Estimates from a network trained on simulations for real and hypothetical materials (not first-principles results)

Formula	Space group	Theory	Cohesive energy [eV/atom]
NO8V2Zn2	C222, #21	ML-r²SCAN	4.92
Cl5H5Si12	P-1, #2	ML-r2SCAN+rVV10	3.80
TaGe32Pd31	P-43m	ML-r²SCAN	4.36
Bi2CsSe4	R-3m, #166	ML-r2SCAN+rVV10	2.98